Estimates, from a fitted model

compound | ML-estimated energy gap [electronvolts]
Hf1 N10 P2 4.24
Bi2 C1 O8 Rb1 2.45
Cd1 Cu1 Ga1 Se3 1.71
Ag2 Cs2 S4 Zr1 2.85
Li1 Nb3 O12 Te2 3.54
Eu0.01B1.99SO2 4.68
Sr2Sb2Se3S2 1.45
Cs2EuNb2Se11 1.13
Cd3 Er6 S16 Ti2 1.49
As0.2P0.8 0.28
Cu2 Pd1 Se4 Sn1 0.79
LiIn0.9Ga0.1Si2Se6 2.49
GaAs0.3Sb0.7 0.68